Output of a DFT surrogate for possibly hypothetical materials (not calculations):

We ran ML-r²SCAN on Gd2Ni12P7 in Cc, No. 9 and found that its estimated bandgap is 0.00 eV.
When Zr dissolved in Co at 550 K is calculated with ML-r²SCAN, the grain boundary segregation free energy is -1.00 eV.
We ran ML-r²SCAN on IrSe4Ti in C2/m, No. 12 and found that its shear modulus G is 17.2 GPa.
When amorphous Zr60Bi27Nb7Ta6 oxide is calculated with ML-r2SCAN+rVV10 (remark: a learned potential made the glass), the formation energy is -3.01 eV/atom.